Estimates, from a fitted model

-- ML-estimated bandgap of In1.84Ga0.16HgSe4 is 1.33 electronvolts
The ML-estimated band gap energy exhibited by SrNi2S2O is 1.4 eV.
Chapter 3 focuses on Te3PbP (space group P2_1/c, No. 14), with an ML-estimated energy gap of 0.81 eV.
If I recall correctly, Cs3TaMn6Te6Se4 has an ML-estimated band gap of 1.8 electron volts.
Subject: K2CaC1.96Si0.04O6 ML-estimated band gap
Hi, the value is 6.75 electron volts.
OK so Nb2.75V0.25Sb2Te5 has an ML-estimated forbidden gap of 0.99 eV.
Property summary for As0.05RuP0.95S: ML-estimated band gap, 1.8 electron-volts.
Re: ML-estimated band gap of Sr4V2(S2O7)3
It's 4.2 electron volts.
SnGaFeO4 [Pnma, No. 62] sample notes — ML-estimated band gap should be 2.21 eV.
Lab notebook, p. 12: CaAg2SiS4, ML-estimated bandgap = 2.47 electron volts
Cd3Cr4S9: ML-estimated band gap = 1.72 electron-volts
BaIn1.98Ga0.02Te4 is described by an ML-estimated forbidden gap of 2.1 eV.